Properties predicted by machine learning for real and hypothetical materials:

According to an ML model of the study of a defect (r2SCAN, against HSE06's band edges), a Ga interstitial defect in Al2SiO5 [P-1] (remark: further charges may be stable) has a ΔEf of the defect at midgap under optimal growth conditions for its formation of 5.5 eV.

According to ML-r2SCAN with HSE06 band edges, Y2C on diamond(110) (remark: this method failed a lab check) has an electron injection barrier of 4.1 eV.

According to ML-HSE06 + spin-orbit coupling, an Al0.875Ga0.125P0.6875Sb0.3125/Hg0.3125Zn0.6875S0.9375Se0.0625 heterostructure grown on GaAs(001) (remark: this method failed a lab check) has a band offset CBM(second layer) − CBM(first layer) of -0.6 eV.

At the ML model of a dielectric-dependent hybrid + spin-orbit coupling level, a β-(Al0.75Ga0.25)2O3/β-(Al0.625Ga0.375)2O3 heterostructure grown on β-Al1.25In0.25Ga0.5O3(010) (remark: this method failed a lab check) shows a band offset CBM(second layer) − CBM(first layer) of -0.2 eV.